Machine-learning estimates, not calculations

hexagonal Tc(0001)/hexagonal ZrNi3(0001) junction by ML-r2SCAN+rVV10 => interface separation energy 4.88 J m-2
Cmcm BaPd(010) on Pm-3m TiIr3(100) by ML-r2SCAN+rVV10 => interface separation energy 2.18 J m-2
body-centered cubic W(100)/rhombohedral BaGeF6(10-10) junction by ML-r2SCAN+rVV10 (remark: this method failed a lab check: work of separation) => interface separation energy 1.03 J m-2
cubic YSe(100)/hexagonal CaIn2P2(0001) junction by ML-r2SCAN+rVV10 (remark: this method failed a lab check: work of separation) => interface separation energy 1.33 J m-2
tetragonal Y2BiO2(103)/hexagonal Ti(0001) junction by ML-r2SCAN+rVV10 => interface separation energy 2.62 J m-2
orthorhombic Fe3C(010)/cubic TbHg(111) junction by ML-r2SCAN+rVV10 => interface separation energy 3.2 J m-2
trigonal Te(10-10)/cubic Ge(111) junction by ML-r2SCAN+rVV10 => interface separation energy 0.84 J m-2
Zr(0001) coating on PtCoO2(11−20) (delafossite type) by ML-r2SCAN+rVV10 (remark: this method has passed no lab check, and failed one on pairs that react) => work of interfacial separation per unit area 5.01 J m-2
B2 SmRh(110)/orthorhombic Ni2Si(101) junction by ML-r2SCAN+rVV10 => interface separation energy 3.21 J m-2
H-phase Ti2AlN(10-10)/orthorhombic GeS(100) junction by ML-r2SCAN+rVV10 (remark: this method failed a lab check: work of separation) => interface separation energy 0.88 J m-2
Ti(0001) coating on HfO2(111) (baddeleyite structure) by ML-r2SCAN+rVV10 (remark: this method failed a lab check: a work of adhesion's change between two substrates) => work of interfacial separation per unit area 2.78 J m-2
orthorhombic IrSi(101)/cubic PbSe(110) junction by ML-r2SCAN+rVV10 (remark: this method failed a lab check: work of separation) => interface separation energy 1.07 J m-2
rhombohedral perovskite LaCuO3(01-12)/cubic Ir(111) junction by ML-r2SCAN+rVV10 => interface separation energy 3.23 J m-2
cubic LaS(100)/tetragonal BaTiO3(100) junction by ML-r2SCAN+rVV10 (remark: this method failed a lab check: work of separation) => interface separation energy 2.84 J m-2
B3 AlSb(100)/matlockite-type BaHCl(101) junction by ML-r2SCAN+rVV10 => interface separation energy 0.77 J m-2
body-centered cubic K(110)/rhombohedral LaAlO3(11-20) junction by ML-r2SCAN+rVV10 (remark: this method failed a lab check: work of separation) => interface separation energy 0.58 J m-2